| formula | symmetry | case | method | work function [eV] |
|---|---|---|---|---|
| Ti3MgC4 | Pm-3m | (110) surface | ML-r2SCAN | 4.19 |